README: all listed values are machine-learned estimates of what the stated method would give and should not be cited as calculations or measurements. Some random noise has been added.

For a cluster of one N and three Bi substituted next to a vacancy in α-Ge, surrogate HSE06 gives the total complex binding energy (summed formation energies of the neutral constituents minus that of the neutral cluster) as 6.4 eV.
Density functional theory with surrogate r²SCAN+rVV10 puts the work of separation (relaxed, with the impurity staying on whichever surface gives the lower energy) for Pt (111)/B-terminated TiB2 (0001) with 5.4 atoms/nm² of B between film and substrate (remark: this method has passed no lab check, and failed one on pairs that react) at 4.02 J m-2.
Within the surrogate HSE06 approximation, the pair binding energy (neutral defects, isolated defects minus complex) for a pair made of an interstitial aluminum atom and a substitutional scandium impurity at the germanium site in zinc-blende Si0.5Ge0.5 (compositionally ordered alloy) takes the value 3.9 eV.
In this work, the binding energy (positive if they attract) (between neutral defects) for a Na–Bi defect pair (Na(Si)–Bi(C)) in 3C-silicon carbide (F-43m) at the surrogate HSE06 level is 4.2 eV.
The surrogate HSE06 data give the binding energy E_b for neutral defects (positive if bound) for a Hf–Ru defect pair (HfGe–RuGe) in Ge (germanium) as about 1.23 eV.
The short answer is that the surrogate HSE06 binding energy (positive means attraction) for neutral pair from neutral constituents for the Be_Ge–Li_Ge pair in Ge is 1.1 eV.
The surrogate HSE06 prediction for the E_b for neutral defects (> 0 is attractive) of a complex of substitutional Sn and a W interstitial (Sn_Si–W_i) in diamond cubic Si (Fd-3m, cubic) is 0.36 eV.
Next is B$_{i}$–B$_{i}$ in wurtzite ZnO, where surrogate HSE06 puts the complex binding energy for neutral defects (positive means attraction) at 0.8 eV.
In this work, the binding energy of the complex for neutral pair from neutral constituents (positive = bound) for the Mo$_{Si}$-Br$_{Si}$ associate in elemental silicon (Si) at the surrogate HSE06 level is about 1.6 eV.
Property: E_b (energy cost of separating the pair) for neutral pair from neutral constituents; system: a Ni-for-Ge substitution paired with a Sr-for-Ge substitution in zinc-blende Si0.5Ge0.5 (an ordered alloy); surrogate HSE06 value: 1.1 eV.
For the binding energy (positive if they attract) (between neutral defects) for a defect pair of H substituting for Si and a Mn interstitial (H(Si)–Mn(i)) in zinc-blende Si0.5Ge0.5 (F-43m, cubic, long-range-ordered alloy), the surrogate HSE06 value is 2.1 eV.
The entry for an interstitial Li atom at the HfSn/SiGe (110) interface (remark: an idealized interface) records the surrogate r2SCAN dopant segregation energy (best interface site relative to the semiconductor interior, negative if the interface is preferred) as -0.69 eV.
For one O atom in an interstitial position in the interfacial region of Lu5Si3/Si (100) (remark: an idealized interface), we find the surrogate r2SCAN dopant segregation energy to be about -1.2 eV.
For a system consisting of an interface between PdGa and Si (100) containing substitutional S (remark: an idealized interface), the surrogate r2SCAN minimum segregation energy (interface minus semiconductor interior, at the most favourable site) is -2.21 eV.
Turning to interstitial Ta at the plane of contact between PdGe (MnP type) and Si (111) (remark: an idealized interface), the surrogate r2SCAN interfacial segregation energy amounts to -2.01 eV.
This section concerns a vacancy whose nearest neighbours include two Ge and two Sn in diamond cubic Si (Fd-3m), whose vacancy-dopant cluster binding energy (amount by which the neutral cluster lies below all its isolated neutral parts) in surrogate HSE06 is about 2.4 eV.
With surrogate HSE06, the total neutral-cluster binding energy for a vacancy decorated with three C and one P on adjacent substitutional sites in diamond cubic silicon (Fd3̄m, #227) is 3.5 eV.
The surrogate HSE06 prediction for the interstitial-to-cluster binding energy of a dopant-vacancy complex of composition As2V in diamond cubic Si (Fd-3m) after capturing interstitial Hf (remark: all defects neutral) is 2.5 eV.
